# Properties predicted by machine learning for materials that may not exist (not calculations)

With ML-HSE06, we obtain for Ba1 O7 Pd3 (space group R-3) an electronic part of the relative permittivity (εel) of 6.10.
Calculations on Br4 Ca1 O12 Sr1 (space group P1) with ML-r2SCAN yield an optical dielectric constant calculated with r2SCAN of 2.95.
With ML-HSE06, we obtain for SrAl12O19 (strontium hexaaluminate) (space group P6_3mc) an electronic part of the relative permittivity (εel) of 3.04.
With ML-r2SCAN, we obtain for C1 O5 Pb3 (space group P2_1) an electronic part of the relative permittivity (εel) of 4.67.
Calculations on ZrO(NO3)2 (space group Pna21) with ML-r2SCAN yield an electronic part of the relative permittivity (εel) of 2.74.
With ML-HSE06, we obtain for I1 Sb1 Se2 Sn1 (space group Pnma) an electronic part of the relative permittivity (εel) of 11.2.
With ML-r2SCAN, we obtain for Li3AsO4 (lithium arsenate) (space group Pmn2_1) an electronic part of the relative permittivity (εel) of 2.66.
With ML-HSE06, on the structure from r2SCAN+U, we obtain for SrCaVMoO6 (space group P21) a HSE06 electronic dielectric constant of 7.20.
Calculations on Ga3 Na3 O8 Pd1 (space group R-3m) with ML-r2SCAN yield an electronic part of the relative permittivity (εel) of 3.93.
Calculations on Ge1 Sb4 Sn1 Zn2 (space group I-4) with ML-HSE06 yield an electronic part of the relative permittivity (εel) of 15.4.
With ML-HSE06, we obtain for K2 O8 V2 Zr1 (space group P-3) an electronic part of the relative permittivity (εel) of 3.05.
With ML-r2SCAN, we obtain for spinel MnSc2Se4 an optical dielectric constant calculated with r2SCAN of 7.45.